## amorphous tantalum strontium tin oxynitride (Sr/(Ta+Sr+Sn) = 0.12, Sn/(Ta+Sr+Sn) = 0.06, N/(N+O) = 0.49)
ML-r2SCAN+rVV10 results
remark: a learned potential made the glass
Young's modulus: 122 GPa

## Fd-3m Ge(110) on C2/m MgV2O6(001)
ML-r2SCAN+rVV10 results
remark: this method failed a lab check
work of separation: 0.58 J/m²

## TiGa<sub>3</sub>/3C-SiC(100) interface
ML-r2SCAN results
interfacial energy per unit area (γ<sub>int</sub>): 2.11 J/m²

## trigonal Cs<sub>2</sub>PtC<sub>2</sub>(10-10) on tetragonal AlInP<sub>2</sub>(112) [zincblende (110)]
ML-r2SCAN+rVV10 with HSE06 band edges results
hole barrier from Cs<sub>2</sub>PtC<sub>2</sub> into AlInP<sub>2</sub>: 1.95 eV

## amorphous Ta<sub>0.5</sub>Zr<sub>0.35</sub>Y<sub>0.15</sub>O<sub>2.17</sub>
ML-r2SCAN with HSE06's shift results
remark: a learned potential made the glass; this method failed a lab check
estimated optical band gap E<sub>g</sub> from the Tauc plot: 4.83 eV

## amorphous tellurium hafnium boron oxynitride (Hf/(Te+Hf+B) = 0.23, B/(Te+Hf+B) = 0.1, N/(N+O) = 0.05)
ML-r2SCAN+rVV10 results
remark: a learned potential made the glass
Young's modulus: 55 GPa

## CaTi on amorphous HfO2
ML-r2SCAN results
remark: a learned potential made the glass; this method failed a lab check
effective work function of the metal on the dielectric: 3.27 eV

## P42/mnm MnF2(100) on Fd-3m Ge(100), fit 3
ML-r2SCAN+rVV10 with HSE06 band edges results
hole barrier from MnF<sub>2</sub> into Ge: -2.79 eV

## monoclinic K<sub>2</sub>PbS<sub>2</sub> (P2<sub>1</sub>/c, monoclinic)
ML-r2SCAN+rVV10 results
estimated energy band gap: 1.85 eV

## amorphous Se<sub>0.54</sub>Sb<sub>0.26</sub>S<sub>0.2</sub>
ML-r2SCAN+rVV10 results
remark: a learned potential made the glass
Young's modulus: 17.5 GPa

## triclinic ScGeTaO<sub>6</sub> (P-1, triclinic)
ML-r2SCAN results
remark: without LO-TO splitting
top zone-centre optical mode: 853 cm-1

## tetragonal Si (I4<sub>1</sub>/amd, tetragonal), dilute Fe impurity
ML-r2SCAN results
ΔH<sub>sol</sub> (elemental solute reference): 0.47 eV